Estimates for ideal, clean interfaces

the tin(101)/FeCo(110) interface was studied in ML-estimated r2SCAN+rVV10, where its work of separation equals 2.9 J/m². the PrMg(111)/PrCd(110) interface was studied in ML-estimated r2SCAN+rVV10, where its work of separation equals 1.9 J/m². the zirconium monotelluride (10-10)/copper gallium diselenide (110) interface was studied in ML-estimated r2SCAN+rVV10 (remark: this method failed a lab check: work of separation), where its work of separation equals 0.3 J/m². Within ML-estimated r2SCAN+rVV10, the copper niobium selenide (100)/t-HfO2(001) interface is found to have a work of separation of 0.6 J/m². Within ML-estimated r2SCAN+rVV10, the nickel antimonide (10-11)/Cr5B3(112) interface is found to have a work of separation of 3.7 J/m². Within ML-estimated r2SCAN+rVV10, I4/mmm BaO2(110) on Fm-3m GeTe(100) is found to have a work of separation of 0.5 J/m². Within ML-estimated r2SCAN+rVV10, P-6m2 MoC(10-10) on I4/mmm Ba2ZnN2(101) (remark: this method failed a lab check: work of separation) is found to have a work of separation of 1 J/m². Within ML-estimated r2SCAN+rVV10, Im-3m V(100) on I4/mcm CuAl2(101) is found to have a work of separation of 3.6 J/m². Within ML-estimated r2SCAN+rVV10, the hexagonal molybdenum ditelluride (0001)/boron arsenide (110) interface is found to have a work of separation of 0.3 J/m². Within ML-estimated r2SCAN+rVV10, Ga(010) on BaSO4(100) (baryte structure) (remark: this method failed a lab check: a work of adhesion's change between two substrates) is found to have a work of separation of 0.6 J/m². Within ML-estimated r2SCAN+rVV10, the titanium aluminide (101)/SrMg(110) interface is found to have a work of separation of 1.8 J/m². the dimolybdenum nitride (100) (anti-anatase structure)–scandium(0001) interface was studied in ML-estimated r2SCAN+rVV10 (remark: this method has passed no lab check, and failed one on pairs that react), where its work of separation equals 3.9 J/m². Within ML-estimated r2SCAN+rVV10, the AlInN2(100) [wurtzite (11-20)]/Gd3BiO3(100) interface is found to have a work of separation of 2 J/m². the Pd2Ge(10-10)/strontium sulfide (100) interface was studied in ML-estimated r2SCAN+rVV10 (remark: this method failed a lab check: work of separation), where its work of separation equals 1 J/m². Within ML-estimated r2SCAN+rVV10, the cobalt(II) oxide (100)/gallium antimonide (110) interface is found to have a work of separation of 0.6 J/m². P63/mmc SrIn2P2(0001) on F-43m CdS(111)A was studied in ML-estimated r2SCAN+rVV10, where its work of separation equals 1.1 J/m².